Learned estimates of DFT results for possibly hypothetical materials (not simulated directly)

Ta4Mn2Te3SeS4 (space group P2_1, monoclinic)
functional: ML-r2SCAN
specific heat cv at 298 K: 0.226 kJ/(kg K)

BiGa (space group P6_3/mmc, hexagonal)
functional: ML-r2SCAN
formation energy per atom including spin-orbit coupling: 0.10 eV/atom

BaPd13 (space group Fm-3c)
functional: ML-r2SCAN
CIE L*: 82.1

MgSi14Ir6O (space group P4/mmm, tetragonal)
functional: ML-r2SCAN
spontaneous magnetization: 0.020 T

LaEr10Ga6Ni2Pb6 (space group P2/m, monoclinic)
functional: ML-r2SCAN
r.m.s. Fermi speed: 3.54 ×10⁵ m/s

AlCrF6 (space group R-3, rhombohedral), temperature: 300 K
functional: ML-r2SCAN
isochoric heat capacity Cv: 2.86 MJ/(m³ K)

YIr4Sn5 (space group Imm2)
functional: ML-r2SCAN
optical reflectivity R at 450 nm: 43.9 %

Sr7Ru2O12 (space group R32, rhombohedral)
functional: ML-r2SCAN shifted to the HSE06 gap
refractive index along the c axis at 589 nm: 2.26